Properties predicted by machine learning for possibly hypothetical materials (not simulated directly):

ML-r2SCAN+U gives triclinic ZnCdP2O7 (#2) (at 300 K) a lattice contribution to thermal conductivity in the isotopically pure limit of 2.1 W/(m K).
ML-r2SCAN+rVV10 with HSE06 band edges gives the Au(001)–WO3(010) interface an electron barrier height of 0.2 eV.
ML-r2SCAN+rVV10 predicts that melt-quenched amorphous SiAlYOxNy (Si:Al:Y = 64:18:18, O:N = 56:44) (remark: a learned potential made the glass) has a formation energy of -2.3 eV atom⁻¹.
ML-r2SCAN and r2SCAN+rVV10 predicts that Ag3SbTe2S2 (C2) has an ion-clamped dielectric constant of 12.
ML-r2SCAN gives Cr3Si on a SiGe(100) substrate an interface energy per unit area of 1.9 J/m2.
ML-r2SCAN+rVV10 with HSE06 band edges predicts that P42/mnm MgF2(110) on Fm-3m Mg2Sn(111) has a valence band lineup (MgF2 measured from Mg2Sn) of -7.2 eV.
ML-r2SCAN predicts that BiTi on amorphous Al2O3 (remark: a learned potential made the glass; this method failed a lab check) has a WF_eff of 4.1 eV.
ML-r2SCAN gives tetragonal Y2Rh (#139) a mean linear CTE at 300 K of 11 ppm/K.
ML-r2SCAN+rVV10 gives monoclinic ordered Na2CaSn2Te3.5Se0.5 (#13) a static relative permittivity of 61.
ML-r2SCAN+rVV10 with HSE06 band edges gives the LiBr(100)/LaP(100) interface a valence band lineup (LiBr measured from LaP) of -3.0 eV.
ML-HSE06 + spin-orbit coupling gives Zn0.625Mg0.375S0.875Se0.125/Zn0.75Cd0.25Se0.9375Te0.0625 on GaAs(001) (remark: this method failed a lab check) a conduction band lineup (Zn0.75Cd0.25Se0.9375Te0.0625 measured from Zn0.625Mg0.375S0.875Se0.125) of -0.5 eV.
ML-PBEsol gives orthorhombic Sc4Os3Te (#65) an electron-phonon resistivity at 300 K of 21 μΩ cm.
ML-r2SCAN+rVV10 predicts that orthorhombic ordered Hf0.125Ti0.875CO4 (#31) has a CBM effective mass of 5 m₀.
ML-r2SCAN+U+rVV10 gives tetragonal Rb3VOF5 (#107) a predicted VBM–CBM gap of 2.4 eV.
ML-r2SCAN+rVV10 gives melt-quenched amorphous Zr0.45Ti0.42Nb0.07Hf0.06O2.035 (remark: a learned potential made the glass) a formation energy of -3.5 eV atom⁻¹.
ML-r2SCAN predicts that a-SiO2/(Ac,Sm)O_x/a-HfO2 (Ac:Sm = 50:50 in the interlayer) (remark: a learned potential made the glass; this method failed a lab check; the HfO2 is largely crystalline) has a V_th shift of -0.56 V.